monoclinic CsKLiCl3 [P21/m, no. 11] by ML-r2SCAN+rVV10 shifted to the HSE06 gap => birefringence at 589 nm 0.010
melt-quenched amorphous Ge5S33Bi43Se19 by ML-r2SCAN+rVV10 (remark: a learned potential made the glass) => average atomic coordination 3
tetragonal MgCu3Zn2 [P4/mmm, no. 123] by ML-DFT-PBEsol => modulus of elasticity in tension 109 GPa
monoclinic H2NaF8 [C2, no. 5] by ML-r2SCAN shifted to the HSE06 gap => predicted absorption onset relative to the band gap 0.02 eV